Surrogate-model predictions for real and hypothetical materials (not first-principles results).

Mg4AcO(BO3)3 (Cm) by ML-r2SCAN meta-GGA -> electron band mass 0.5 m_e